Machine-learning estimates, not calculations

ML-estimated r2SCAN predicts that interstitial Ni atoms in charge state 0 in TiO2 (rutile) has a long-range migration barrier of 0.58 eV.
ML-estimated HSE06 predicts that Be on interstitial sites in charge state +2 in bulk 2H-WS2 has a migration barrier of 0.66 eV.